Machine-learning estimates, not calculations

Crystal, Symmetry, System, Method, Remark, Result
4H-SiC, "P6_3mc, no. 186", defect pair of a substitutional iron impurity at the carbon site and a substitutional magnesium impurity at the silicon site, ML-estimated DFT-HSE06, shallow levels aren't counted, (-/0) level relative to the valence band maximum 1.96 eV
polar orthorhombic HfO2, "Pca2_1, no. 29", defect pair of a substitutional silver impurity at the hafnium site and a substitutional nitrogen impurity at the oxygen site, surrogate DFT-HSE06, shallow levels aren't counted, (0/+) level relative to the valence band maximum 2 eV
zinc-blende Si0.5Ge0.5, -, "defect pair of a substitutional silver impurity at the silicon site and a substitutional boron impurity at the silicon site, an ordered alloy", ML-DFT-HSE06, shallow levels aren't counted, (2-/-) level relative to the valence band maximum 0.69 eV
alpha-quartz SiO2, "P3_221, no. 154", defect pair of interstitial potassium and interstitial lithium, ML-predicted DFT-HSE06, shallow levels aren't counted, (0/2+) level relative to the valence band maximum 5.03 eV
c-Si, -, defect pair of substitutional phosphorus and interstitial chromium, ML-predicted DFT-HSE06, shallow levels aren't counted, (+/2+) level relative to the valence band maximum 0.57 eV
monoclinic Ga2O3, -, defect pair of a substitutional selenium impurity at the oxygen site and an oxygen interstitial, surrogate DFT-HSE06, shallow levels aren't counted, (2-/0) level relative to the valence band maximum 3.27 eV
α-Al2O3, R-3c, Ca on Al's site next to F on O's site, ML-DFT-HSE06, shallow levels aren't counted, (2-/0) level relative to the valence band maximum 7.73 eV
baddeleyite (ZrO2), -, defect pair of a substitutional barium impurity at the zirconium site and a substitutional strontium impurity at the zirconium site, surrogate DFT-HSE06, shallow levels aren't counted, (2-/0) level relative to the valence band maximum 1.59 eV
rhombohedral LaAlO3, -, defect pair of a substitutional tin impurity at the lanthanum site and interstitial fluorine, surrogate DFT-HSE06, shallow levels aren't counted, (0/+) level relative to the valence band maximum 0.78 eV
zinc-blende ZnS, F-43m, vacancy of S next to interstitial F, ML-DFT-HSE06, shallow levels aren't counted, (-/+) level relative to the valence band maximum 2.06 eV
rutile SnO2, P42/mnm, Si on O's site next to Ta on Sn's site, ML-predicted DFT-HSE06, shallow levels aren't counted, (+/3+) level relative to the valence band maximum 1.83 eV
wurtzite GaN, P63mc, Se on N's site next to a vacancy of N, ML-estimated DFT-HSE06, shallow levels aren't counted, (+/2+) level relative to the valence band maximum 2.4 eV
InGaZnO4, P2/m, "As on Zn's site next to Lu on Zn's site, an ordered alloy", surrogate DFT-HSE06, shallow levels aren't counted, (2+/3+) level relative to the valence band maximum 1.41 eV
beta-Si3N4, P63/m, Fe on Si's site next to interstitial Be, ML-DFT-HSE06, shallow levels aren't counted, (0/+) level relative to the valence band maximum 2.33 eV
zinc-blende GaP, "F-43m, no. 216", defect pair of a substitutional fluorine impurity at the phosphorus site and a vacant gallium site, ML-predicted DFT-HSE06, shallow levels aren't counted, (2-/-) level relative to the valence band maximum 1.91 eV
zinc-blende BN, -, defect pair of a substitutional iron impurity at the boron site and a substitutional titanium impurity at the boron site, ML-estimated DFT-HSE06, shallow levels aren't counted, (0/+) level relative to the valence band maximum 2.89 eV
rutile TiO2, P42/mnm, Ca on Ti's site next to interstitial Ni, ML-predicted DFT-HSE06, shallow levels aren't counted, (2-/-) level relative to the valence band maximum 2.85 eV
w-AlN, -, defect pair of a substitutional iron impurity at the aluminum site and interstitial iron, ML-predicted DFT-HSE06, shallow levels aren't counted, (-/0) level relative to the valence band maximum 4.13 eV
ordered Hf0.5Zr0.5O2, "Pc, no. 7", "defect pair of a substitutional lutetium impurity at the hafnium site and a substitutional magnesium impurity at the zirconium site, an ordered alloy", ML-estimated DFT-HSE06, shallow levels aren't counted, (-/0) level relative to the valence band maximum 1.05 eV